According to ML-r2SCAN with HSE06 band edges, a Mo<sub>2</sub>B contact to α-Ga<sub>2</sub>O<sub>3</sub> (0001) (remark: this method failed a lab check) has an n-type barrier height of 0.58 eV. According to ML-r2SCAN with HSE06 band edges, a HfSi<sub>2</sub> contact to O-terminated diamond (001) (remark: this method failed a lab check) has an n-type barrier height of 2.96 eV. At the ML-r2SCAN with HSE06 band edges level, a LaPt<sub>5</sub> contact to ZnO (10-10) (remark: this method failed a lab check) shows an n-type barrier height of -0.04 eV. According to ML-r2SCAN with HSE06 band edges, a MgIn contact to Ge (110) (remark: this method failed a lab check) has an n-type barrier height of 0.63 eV. According to ML-r2SCAN with HSE06 band edges, V2C on diamond(110) (remark: this method failed a lab check) has an n-type barrier height of 4.26 eV. At the ML-r2SCAN with HSE06 band edges level, a LuB<sub>2</sub> contact to InGaP<sub>2</sub> (001) (remark: this method failed a lab check) shows an n-type barrier height of 0.61 eV. At the ML-r2SCAN with HSE06 band edges level, a VFe contact to ZnO (000-1) (remark: this method failed a lab check) shows an n-type barrier height of -0.02 eV. According to ML-r2SCAN with HSE06 band edges, a TiPt<sub>8</sub> contact to GaAs (001) (remark: this method failed a lab check) has an n-type barrier height of 0.67 eV.